Estimates for ideal, clean interfaces

Compound; Functional; Remark; Result
Ag(111) deposited on IrSi(011) (MnP structure); ML-estimated r2SCAN+rVV10; this method has passed no lab check, and failed one on pairs that react; work of separation (WoS) 2.2 J/m2
NiSb₂(110) [Pnnm]/BaTe₃(001) [P4̄2₁m] interface; ML-estimated r2SCAN+rVV10; this method failed a lab check: work of separation; work of interfacial separation 0.82 J/m2
InN(112̄0) [P6₃mc]/CaSe(100) [Fm3̄m] interface; ML-estimated r2SCAN+rVV10; -; work of interfacial separation 1.78 J/m2
RuO₂(110) [P4₂/mnm]/TaRu(110) [P4/mmm] interface; ML-estimated r2SCAN+rVV10; -; work of interfacial separation 4.43 J/m2
Hf(0001) deposited on Pd-terminated PdCoO₂(0001) (delafossite structure); ML-estimated r2SCAN+rVV10; this method has passed no lab check, and failed one on pairs that react; work of separation (WoS) 6.06 J/m2
Pm-3m CsPbBr3(100) on Pn-3m Cu2O(110); ML-estimated r2SCAN+rVV10; -; work of interfacial separation 1.03 J/m2
PtSn(101̄0) [P6₃/mmc]/Nb₃Si₂(100) [P4/mbm] interface; ML-estimated r2SCAN+rVV10; -; work of interfacial separation 2.73 J/m2
LaTe(100) [Fm3̄m]/TiSb₂(101) [I4/mcm] interface; ML-estimated r2SCAN+rVV10; -; work of interfacial separation 1.22 J/m2
Zn(0001) on TiO2-ended SrTiO3(001) (cubic perovskite structure); ML-estimated r2SCAN+rVV10; this method failed a lab check: a work of adhesion's change between two substrates; work of separation (WoS) 0.69 J/m2
Hf₃Ge(100) [P4₂/n]/NbIr₃(100) [Pm3̄m] interface; ML-estimated r2SCAN+rVV10; -; work of interfacial separation 5.45 J/m2
Ir(001) deposited on Si₃N₄(101̄0) (α-silicon nitride structure); ML-estimated r2SCAN+rVV10; this method failed its lab check; work of separation (WoS) 3.17 J/m2
R-3m Cs2O(10-14) on Pm-3m CsPbCl3(110); ML-estimated r2SCAN+rVV10; -; work of interfacial separation 0.71 J/m2
Pa(110) [I4/mmm]/ZnTe(111)B [F4̄3m] interface; ML-estimated r2SCAN+rVV10; this method failed a lab check: work of separation; work of interfacial separation 1.92 J/m2
Th(111) [Fm3̄m]/Na(111) [Im3̄m] interface; ML-estimated r2SCAN+rVV10; -; work of interfacial separation 0.8 J/m2
Sr₂GeSe₄(010) [Ama2]/CuAlS₂(110) [I4̄2d] interface; ML-estimated r2SCAN+rVV10; -; work of interfacial separation 0.78 J/m2
P63/mmc Zr2InN(0001) on Pm-3m Ba3SnO(100); ML-estimated r2SCAN+rVV10; -; work of interfacial separation 1.74 J/m2
Co₂B(101) [I4/mcm]/ZnSiN₂(100) [Pna2₁] interface; ML-estimated r2SCAN+rVV10; this method failed a lab check: work of separation; work of interfacial separation 2.7 J/m2
I4/m Ga2Te5(101) on P-3m1 La2O2S(01-11); ML-estimated r2SCAN+rVV10; -; work of interfacial separation 0.36 J/m2
Pd(100) [Fm3̄m]/Zr₃Te(110) [I4̄] interface; ML-estimated r2SCAN+rVV10; -; work of interfacial separation 5.23 J/m2
NiAl(110) deposited on YSi(111) (CrB structure); ML-estimated r2SCAN+rVV10; this method has passed no lab check, and failed one on pairs that react; work of separation (WoS) 2.25 J/m2
C2 Ni5Ge3(100) on Cmcm Nb2B3(010); ML-estimated r2SCAN+rVV10; -; work of interfacial separation 4.7 J/m2
CaCd₂As₂(0001) [P3̄m1]/GaN(112̄0) [P6₃mc] interface; ML-estimated r2SCAN+rVV10; -; work of interfacial separation 1.06 J/m2
NiSi₂(111) [Fm3̄m]/Hf₃AlN(021) [Cmcm] interface; ML-estimated r2SCAN+rVV10; -; work of interfacial separation 3.29 J/m2
Fd-3m NdPt2(110) on Fm-3m CaS(100); ML-estimated r2SCAN+rVV10; this method failed a lab check: work of separation; work of interfacial separation 1.3 J/m2
Al(100) [Fm3̄m]/Ag₂ZnSnS₄(001) [I4̄2m] interface; ML-estimated r2SCAN+rVV10; this method failed a lab check: work of separation; work of interfacial separation 1.01 J/m2
ScS(100) [Fm3̄m]/SrMoO₄(001) [I4₁/a] interface; ML-estimated r2SCAN+rVV10; this method failed a lab check: work of separation; work of interfacial separation 1.34 J/m2
Bi(0001) [R3̄m]/MoP₂(111) [Cmc2₁] interface; ML-estimated r2SCAN+rVV10; -; work of interfacial separation 0.79 J/m2
Im-3m Ta(100) on I4/mmm VNi3(112); ML-estimated r2SCAN+rVV10; -; work of interfacial separation 4.64 J/m2
CaSnO₃(101̄4) [R3̄]/AgBr(110) [Fm3̄m] interface; ML-estimated r2SCAN+rVV10; -; work of interfacial separation 0.97 J/m2
WTe₂(001) [Pmn2₁]/PbS(100) [Fm3̄m] interface; ML-estimated r2SCAN+rVV10; this method failed a lab check: work of separation; work of interfacial separation 0.33 J/m2
Y₂BiO₂(103) [I4/mmm]/Li₃P(101̄0) [P6₃/mmc] interface; ML-estimated r2SCAN+rVV10; this method failed a lab check: work of separation; work of interfacial separation 0.79 J/m2
Pt₃Si(101̄) [C2/m]/Ti(0001) [P6₃/mmc] interface; ML-estimated r2SCAN+rVV10; -; work of interfacial separation 5.15 J/m2